Predictions of a model fitted to DFT (not calculations):

Formula; Space group; Functional; Zero point energy [meV/atom]
GaEuO₃; Pm3̄m; ML-r²SCAN+U; 58
double perovskite Ca₂AlNbO₆; -; ML-r2SCAN meta-GGA; 69
La₃PO₃; C2/m; ML-r2SCAN meta-GGA; 42
SbF₃ (antimony trifluoride); Im3̄; ML-r2SCAN meta-GGA; 43
Mg₂Cu₃O₅; Cmmm; ML-r2SCAN meta-GGA; 62
Rb₂NaInAs₂; Ibam; ML-r²SCAN+rVV10; 21
Ba₃CdIrO₆; R3̄c; ML-r2SCAN meta-GGA; 46
Sr₃TiW₅O₂₀; P3; ML-r2SCAN meta-GGA; 68
YAl₇N₈; Cm; ML-r2SCAN meta-GGA; 91
L21 ScAu₂Al; -; ML-r2SCAN meta-GGA; 24
YScNb₂O₈; I4̄m2; ML-r2SCAN meta-GGA; 67
TaTl₅Br₂Cl₄O₂; P3m1; ML-r²SCAN+rVV10; 26
FeCo₂I₃O₃; P2; ML-r²SCAN+rVV10; 44
MgTaIn₃Te₂Se₂O; P3; ML-r2SCAN meta-GGA; 27
CsKRbSb; P3̄m1; ML-r²SCAN+rVV10; 13
La3Ni; Pnma; ML-r2SCAN meta-GGA; 14
SrSn(BO₃)₂; R3̄; ML-r2SCAN meta-GGA; 96
Y3Nb4Ga6B9; P4/mnc; ML-r2SCAN meta-GGA; 62
Be₇In₁₄S₂₉; P1; ML-r²SCAN+rVV10; 45
CrV₂Se₂S₄; Pc; ML-r²SCAN+rVV10; 45
CrMg(SO₄)₂; P1̄; ML-r²SCAN+U; 95
Na₂Ag₄SbAsS₈; I222; ML-r2SCAN meta-GGA; 31
Sr2Cl7Br; Immm; ML-r2SCAN meta-GGA; 27
Na₂Zn(CO₃)₂; Fdd2; ML-r2SCAN meta-GGA; 95
MgAl₂SiP₄; R32; ML-r2SCAN meta-GGA; 55
NiZrO₃; R3̄; ML-r²SCAN+U; 65
ScRhO₃; R3c; ML-r2SCAN meta-GGA; 71
Al₂CuO₆; P4₂/mnm; ML-r²SCAN+U; 83
Cd₂Hf₃O₈; C2/m; ML-r2SCAN meta-GGA; 60
SrCoO₂; P4/nmm; ML-r²SCAN+U; 50
Rb₂NaAl₆F₂₁; C2; ML-r2SCAN meta-GGA; 64
LiCuPSe3; Cc; ML-r2SCAN meta-GGA; 35